Machine-learning estimates for real and hypothetical materials

F<sub>7</sub>FeGa<sub>2</sub>O [P-3c1], evaluated at temperature T = 300 K by ML-r2SCAN => κ<sub>lat</sub> (c axis) 5 W m⁻¹ K⁻¹
LaPdRhSi<sub>2</sub> [I-4m2] by ML-r2SCAN => visible light transmittance of a 10 nm film 39 %